Estimates from a network trained on simulations for possibly hypothetical materials:

| crystal | theory | remark | threshold voltage shift ΔV_th [V] |
|---|---|---|---|
| stack with a mixed oxide of boron (50%) and germanium (50%) between amorphous SiO2 and amorphous HfO2 | ML-DFT-r2SCAN | a learned potential made the glass; this method failed a lab check; the HfO2 is largely crystalline | -0.15 |
| amorphous SiO2/HfO2 with an oxide layer of 75% Ra and 25% La | ML-DFT-r2SCAN | a learned potential made the glass; this method failed a lab check; the HfO2 is largely crystalline | -1.02 |
| a-SiO2/(Pm,Zr)O_x/a-HfO2 (interlayer with Pm:Zr = 50:50 and 3.6×10¹⁴ cations cm⁻²) | ML-DFT-r2SCAN | a learned potential made the glass; this method failed a lab check; the HfO2 is largely crystalline | -0.33 |
| stack with a mixed oxide of tantalum (75%) and uranium (25%) between amorphous SiO2 and amorphous HfO2 | ML-DFT-r2SCAN | a learned potential made the glass; this method failed a lab check; the HfO2 is largely crystalline | -0.27 |
| stack with a mixed oxide of cerium (75%) and vanadium (25%) between amorphous SiO2 and amorphous HfO2 | ML-DFT-r2SCAN | a learned potential made the glass; this method failed a lab check; the HfO2 is largely crystalline | -0.47 |
| amorphous SiO2/HfO2 with an oxide layer of 75% Nd and 25% Dy | ML-DFT-r2SCAN | a learned potential made the glass; this method failed a lab check; the HfO2 is largely crystalline | -0.54 |
| stack with a mixed oxide of calcium (75%) and thallium (25%) between amorphous SiO2 and amorphous HfO2 | ML-DFT-r2SCAN | a learned potential made the glass; this method failed a lab check; the HfO2 is largely crystalline | -0.97 |
| stack with a mixed oxide of tellurium (75%) and calcium (25%) between amorphous SiO2 and amorphous HfO2 | ML-DFT-r2SCAN | a learned potential made the glass; this method failed a lab check; the HfO2 is largely crystalline | -0.81 |
| amorphous SiO2/HfO2 with an oxide layer of 75% Rb and 25% Pm | ML-DFT-r2SCAN | a learned potential made the glass; this method failed a lab check; the HfO2 is largely crystalline | -1.76 |
| stack with a mixed oxide of scandium (75%) and boron (25%) between amorphous SiO2 and amorphous HfO2 | ML-DFT-r2SCAN | a learned potential made the glass; this method failed a lab check; the HfO2 is largely crystalline | -0.13 |
| stack with a mixed oxide of phosphorus (75%) and tantalum (25%) between amorphous SiO2 and amorphous HfO2 | ML-DFT-r2SCAN | a learned potential made the glass; this method failed a lab check; the HfO2 is largely crystalline | -0.52 |
| stack with a mixed oxide of uranium (75%) and gadolinium (25%) between amorphous SiO2 and amorphous HfO2 | ML-DFT-r2SCAN | a learned potential made the glass; this method failed a lab check; the HfO2 is largely crystalline | -0.21 |